Estimates for ideal, clean interfaces

| Formula | Theory | Remark | Work of interfacial separation [J m⁻²] |
|---|---|---|---|
| Pbcn FeAl3Si2(001) on Cmcm NiB(010) | estimated r2SCAN+rVV10 | - | 3.26 |
| NbSi₂(0001)/Ar(111) | estimated r2SCAN+rVV10 | this method failed a lab check: work of separation | 0.21 |
| Mo₂N(001)/Sr₃P₄(100) | estimated r2SCAN+rVV10 | this method failed a lab check: work of separation | 2.59 |
| P63/mmc Nb2GaC(0001) on Pnnm FeAs2(001) | estimated r2SCAN+rVV10 | this method failed a lab check: work of separation | 4.45 |